Compound  Functional  Remark  Work of separation W_sep without relaxation [J/m²]
TaTl on amorphous ZrO2  ML-r2SCAN  a learned potential made the glass  0.6
crystalline Ta3Ru in contact with a-ZrO2  ML-r2SCAN  a learned potential made the glass  3.6
NbRh on amorphous Al2O3  ML-r2SCAN  a learned potential made the glass  2.4
Zr3Ag in contact with a-SiO2  ML-r2SCAN  a learned potential made the glass  1.7